{"formula": "interface between a-Nb0.9Hf0.1O2.45 and GaN", "xc": "ML-r2SCAN with hybrid band edges", "remark": "a learned potential made the glass; this method failed a lab check", "electron barrier height [eV]": 0.81}
{"formula": "a-Ti22.7Zr8Si4.2O56N9.1", "xc": "ML-r2SCAN with HSE06's shift", "remark": "a learned potential made the glass; this method failed a lab check", "estimated optical gap E_opt from Tauc extrapolation [eV]": 3.59}
{"formula": "SrIn2Se4 (strontium indium selenide)", "sg": "Fddd", "case": "Mg substituting for Sr, in the growth that favours it most", "xc": "ML-r2SCAN+rVV10 with HSE06 band edges", "remark": "further charges may be stable", "E_form (EF at midgap) [eV]": 0.92}
{"formula": "SrAgScSe3 (strontium silver scandium selenide)", "sg": "P21/m", "case": "Sc antisite on the Sr site", "xc": "ML-HSE06 hybrid DFT", "remark": "further charges may be stable", "trap level Et − Ev (+/0) [eV]": 1.33}
{"formula": "CuMg2InO2Se2", "sg": "C2", "xc": "ML-HSE06 with spin-orbit coupling", "estimated bandgap [eV]": 1.19}
{"formula": "TiCu on Ga2AsP(110)", "xc": "ML-r2SCAN meta-GGA", "interface energy [J m-2]": -0.25}
{"formula": "amorphous Zn67Hf28Ga5 oxide", "xc": "ML-r2SCAN meta-GGA", "remark": "a learned potential made the glass", "total dielectric constant (electronic + ionic)": 15.2}
{"formula": "GeTaN3", "sg": "P61", "case": "O on N's site", "xc": "ML-HSE06 hybrid DFT", "remark": "further charges may be stable", "trap level Et − Ev (+/0) [eV]": 3.00}
{"formula": "Li2Pb2US6", "sg": "C2/m", "case": "(20-1) surface", "xc": "ML-r2SCAN meta-GGA", "IP [eV]": 5.40}
{"formula": "Ge/In0.4375Ga0.5625As0.1875P0.8125 heterojunction, pseudomorphic on GaP(110)", "xc": "ML-HSE06 + spin-orbit coupling", "remark": "this method failed a lab check", "Ev(first layer) - Ev(second layer) [eV]": 0.89}
{"formula": "a-Si20Ti10Ge3.3O66.7", "xc": "ML-r2SCAN+rVV10", "remark": "a learned potential made the glass", "density [g/cm^3]": 2.69}
{"formula": "film of Au on AlP (001)", "xc": "ML-r2SCAN meta-GGA", "interface energy [J m-2]": 0.52}
{"formula": "a-Mg16B14.4P8.4Ba1.2O59.9", "xc": "ML-r2SCAN+rVV10", "remark": "a learned potential made the glass", "density [g/cm^3]": 2.72}
{"formula": "I1 O6 Rb3 Tl2", "sg": "C2/m", "xc": "ML-r2SCAN meta-GGA", "estimated bandgap [eV]": 2.04}
{"formula": "Nb3Ir on ZnTe(110)", "xc": "ML-r2SCAN with HSE06 band edges", "remark": "this method failed a lab check", "n-SBH [eV]": 1.01}
{"formula": "Ca2 N1 P1 Zn1", "sg": "P61", "xc": "ML-r2SCAN+rVV10", "hole mass [mₑ]": 0.46}